Surrogate-model predictions

an Ir(100)/AlGaAs2(100) [zincblende (110)] junction was studied in ML-r²SCAN+rVV10 (remark: this method failed a lab check: work of separation), where its work of separation equals 3.69 J/m². a V2B3(010)/K(110) junction was studied in ML-r²SCAN+rVV10, where its work of separation equals 0.71 J/m². a Co2MnGa(100)/TlInS2(0001) junction was studied in ML-r²SCAN+rVV10 (remark: this method failed a lab check: work of separation), where its work of separation equals 0.91 J/m². Pmn21 TaIrTe4(001) on Pnma Pt3Ge2(001) was studied in ML-r²SCAN+rVV10, where its work of separation equals 0.62 J/m².